| crystal | symmetry | system | functional | median relaxation time of heat-carrying phonons [ps] |
|---|---|---|---|---|
| Ba2CrTeO6 | P1 | at 300 K | ML-r2SCAN+U | 7.6 |